The numbers that follow are not calculations or measurements: all are machine-learned estimates of what the specified method would give. Some random noise has been added.

With exchange and correlation described by estimated HSE06, the binding energy for one Fe atom in an interstitial position and substitutional Co side by side in C (remark: all defects neutral) is 4.8 eV.
The estimated HSE06 data give the association energy (energy released on pairing, with all species neutral) for the first-neighbour pair formed by a single Sn atom replacing Ge and the Zr-on-Si substitution in SiGe, ordered as zinc blende (the real alloy is random) as 1.2 eV.
Estimated HSE06 predicts the capture energy (drop in energy on adding one neutral interstitial to the neutral cluster) for the Ta_i defect attached to a vacancy with two Si on neighbouring lattice sites in germanium to be 3.90 eV.
[estimated r2SCAN] The relaxed work of separation (cost per unit area of detaching the film, with the impurity on the more favourable face) for an interface holding a sheet density of 1.3e15 S atoms per cm² between RuAl(110) and Mg-ended cubic perovskite-type KMgF3(001) (remark: not checked against measurements) is 0.13 J/m2.
For the Hf interstitial where Ca meets Si(001) (remark: an idealized interface), the interface segregation energy expected from estimated r2SCAN is -1.5 eV.
When an extra Ti atom between lattice sites at the plane of contact between Pd2Ge and Si(111) (remark: an idealized interface) is treated with estimated r2SCAN, the segregation energy (final minus initial energy as the dopant leaves the semiconductor interior for the best interface site) is -0.93 eV.
Based on estimated HSE06, the binding energy (separated minus paired, all defects neutral) for P on the Te sublattice and the Re_Zn substitutional defect side by side in zinc-blende ZnTe is estimated at 2.1 eV.
Checked the estimated HSE06 association energy (energy released on pairing, with all species neutral) for a single Mn atom replacing B immediately neighbouring W at an interstitial site in BN (P63/mmc) and got 1.7 eV.
With exchange and correlation described by estimated r2SCAN+rVV10, the relaxed separation work (lower of the values for leaving the impurity on the film or on the substrate) for LaB6(111) (calcium hexaboride structure) covered first with B at an areal density of 4.2 nm^-2 and then with Mg(0001) (remark: this method has passed no lab check, and failed one on pairs that react) is 1.5 J/m².
Next is the interface between Bi(0001) and B-ended aluminium diboride-type HfB2(0001) containing 6.3 S atoms per square nanometre (remark: not checked against measurements), where estimated r2SCAN puts the relaxed interfacial work of separation at 0.25 J/m².
When amorphous Ti0.8Zr0.2O2 on Ge(001) with interstitial Sc at the interface (remark: an idealized interface; a learned potential made the glass) is treated with estimated r2SCAN, the segregation energy (dopant energy at the best interface site minus that inside the semiconductor) is -5.21 eV.
Estimated r2SCAN predicts the segregation energy (negative when the best interface site is more stable than a site inside the semiconductor) for amorphous Lu0.8Nb0.2O1.7 on Ge(001) with an extra Ta atom between lattice sites at the interface (remark: an idealized interface; a learned potential made the glass) to be about -4.3 eV.
For a single Te atom replacing Si in the interfacial region of amorphous SiO2/Si(001) (remark: an idealized interface; a learned potential made the glass), the bulk-to-interface transfer energy (dopant energy at the best interface site minus that in the semiconductor) expected from estimated r2SCAN is -0.89 eV.
Using estimated HSE06, we find that the incremental binding energy (separate cluster and interstitial minus the combined complex, all neutral) for interstitial Co attached to the vacancy-dopant cluster B4V in Ge (Fd-3m) is 2.5 eV.
